Task: estimate the ML-r²SCAN+rVV10 with HSE06 band edges result for Fm-3m PrN(100) on P4/nmm AgLaOS(001), fit 2 (remark: 4f levels left out).
Answer: valence band discontinuity ΔE_v (positive if higher in the film) 0.7 eV

Task: estimate the ML-DFT-r2SCAN result for a neutral manganese vacancy (VMn) in Mn₂BaSbP (space group I4mm) (Mn-rich chemical potentials).
Answer: formation energy E_f 1.3 eV

Q: What does ML-r²SCAN+rVV10 with HSE06 band edges give for a film of orthorhombic Na₂PtO₂(010) on rock-salt MgO(100)?
A: The valence band discontinuity ΔE_v (positive if higher in the film) is 1.5 eV.

Q: What does an ML model of a learned potential give for non-crystalline Ge₂₃As₃₅Se₃₁S₁₁ (at.%)?
A: The ρ_mass is 4.2 g/cm^3.